Machine-learning estimates, not calculations

According to ML-predicted r²SCAN+rVV10, Ca(111) on Ta2O5(100) (remark: this method failed a lab check: a work of adhesion's change between two substrates) has an interfacial work of separation of 1.82 J/m^2.
According to ML-predicted r²SCAN+rVV10, RuAl(110) on BaF2(110) (remark: this method failed a lab check: a work of adhesion's change between two substrates) has an interfacial work of separation of 0.41 J/m^2.
According to ML-predicted r²SCAN+rVV10, YH2(111) (Fm-3m) covered by NbSb2(10-1) (C2/m) has an interfacial work of separation of 1.54 J/m^2.
At the ML-predicted r²SCAN+rVV10 level, Pt(100) (Fm-3m) covered by Y2C(0001) (R-3m) shows an interfacial work of separation of 4.88 J/m^2.
According to ML-predicted r²SCAN+rVV10, Rh2S3(100) (Pbcn) covered by Rh(100) (Fm-3m) (remark: this method failed a lab check: work of separation) has an interfacial work of separation of 2.87 J/m^2.
At the ML-predicted r²SCAN+rVV10 level, Ga(111) (Cmce) covered by Cu2SnTe3(010) (Imm2) shows an interfacial work of separation of 0.85 J/m^2.
According to ML-predicted r²SCAN+rVV10, ThRh3(100) (Pm-3m) covered by Zr(0001) (P63/mmc) has an interfacial work of separation of 5.96 J/m^2.
According to ML-predicted r²SCAN+rVV10, In(101) on Re-terminated ReB2(0001) (remark: this method has passed no lab check, and failed one on pairs that react) has an interfacial work of separation of 2.86 J/m^2.
According to ML-predicted r²SCAN+rVV10, BaMg2P2(0001) (P-3m1) covered by SnS2(0001) (P-3m1) has an interfacial work of separation of 0.55 J/m^2.
According to ML-predicted r²SCAN+rVV10, CdS(100) (F-43m) covered by Hf3Te2(001) (I4/mmm) (remark: this method failed a lab check: work of separation) has an interfacial work of separation of 0.32 J/m^2.
At the ML-predicted r²SCAN+rVV10 level, Au(111) on RuSi(110) (remark: this method has passed no lab check, and failed one on pairs that react) shows an interfacial work of separation of 2.43 J/m^2.
According to ML-predicted r²SCAN+rVV10, P63/mmc Co(0001) on P42/mcm AgTaF6(001) (remark: this method failed a lab check: work of separation) has an interfacial work of separation of 0.82 J/m^2.
According to ML-predicted r²SCAN+rVV10, BaO2H2(001) (P21/c) covered by Ti(10-11) (P63/mmc) (remark: this method failed a lab check: work of separation) has an interfacial work of separation of 1.54 J/m^2.
According to ML-predicted r²SCAN+rVV10, SrNb4O6(001) (P4/mmm) covered by NbIr3(100) (Pm-3m) has an interfacial work of separation of 1.9 J/m^2.
At the ML-predicted r²SCAN+rVV10 level, Ga3PO7(11-20) (R3m) covered by AuZn(100) (Pm-3m) (remark: this method failed a lab check: work of separation) shows an interfacial work of separation of 2.4 J/m^2.
At the ML-predicted r²SCAN+rVV10 level, TiO2(100) (P42/mnm) covered by ScGe(111) (Cmcm) (remark: this method failed a lab check: work of separation) shows an interfacial work of separation of 1.18 J/m^2.
According to ML-predicted r²SCAN+rVV10, MgBr2(0001) (P-3m1) covered by Ba3Nb2O8(0001) (R-3m) has an interfacial work of separation of 0.22 J/m^2.
At the ML-predicted r²SCAN+rVV10 level, Ni2Ge(100) (Pnma) covered by HfMo2(100) (Fd-3m) shows an interfacial work of separation of 4.37 J/m^2.
According to ML-predicted r²SCAN+rVV10, Ta3AlC2(0001) (P63/mmc) covered by PdSb2(111) (Pa-3) has an interfacial work of separation of 3.16 J/m^2.
At the ML-predicted r²SCAN+rVV10 level, Ru(0001) on In2O3(11−20) (corundum structure) (remark: this method failed a lab check: a work of adhesion's change between two substrates) shows an interfacial work of separation of 2.14 J/m^2.
According to ML-predicted r²SCAN+rVV10, BaZnOS(010) (Cmcm) covered by AlB2(0001) (P6/mmm) (remark: this method failed a lab check: work of separation) has an interfacial work of separation of 0.62 J/m^2.
According to ML-predicted r²SCAN+rVV10, R-3c LaCuO3(01-12) on I4/mmm K2MgH4(001) (remark: this method failed a lab check: work of separation) has an interfacial work of separation of 1.97 J/m^2.
According to ML-predicted r²SCAN+rVV10, BaSiN2(010) (Cmce) covered by V2AlC(0001) (P63/mmc) (remark: this method failed a lab check: work of separation) has an interfacial work of separation of 0.73 J/m^2.
At the ML-predicted r²SCAN+rVV10 level, Gd3BiO3(100) (C2/m) covered by HfRu(100) (Pm-3m) (remark: this method failed a lab check: work of separation) shows an interfacial work of separation of 3.02 J/m^2.
According to ML-predicted r²SCAN+rVV10, In(101) (I4/mmm) covered by Ti3InN(110) (Pm-3m) has an interfacial work of separation of 2.79 J/m^2.
At the ML-predicted r²SCAN+rVV10 level, Ag2GeS3(010) (Cmc21) covered by PtCoO2(01-12) (R-3m) (remark: this method failed a lab check: work of separation) shows an interfacial work of separation of 1.36 J/m^2.
According to ML-predicted r²SCAN+rVV10, Sr2Ge(100) (Pnma) covered by LiTa3O8(010) (C2/c) has an interfacial work of separation of 1.46 J/m^2.
According to ML-predicted r²SCAN+rVV10, ThIr5(10-10) (P6/mmm) covered by Ti(10-11) (P63/mmc) has an interfacial work of separation of 6.3 J/m^2.
According to ML-predicted r²SCAN+rVV10, TiRe(110) (Pm-3m) covered by In(110) (I4/mmm) has an interfacial work of separation of 2.93 J/m^2.
At the ML-predicted r²SCAN+rVV10 level, Li(110) (Im-3m) covered by Zr3Te(100) (I-4) shows an interfacial work of separation of 1.5 J/m^2.
At the ML-predicted r²SCAN+rVV10 level, Cd(0001) (P63/mmc) covered by V3S(101) (I-42m) shows an interfacial work of separation of 1.85 J/m^2.
At the ML-predicted r²SCAN+rVV10 level, SrZn2As2(0001) (P-3m1) covered by Nb2O5(100) (C2/c) shows an interfacial work of separation of 0.65 J/m^2.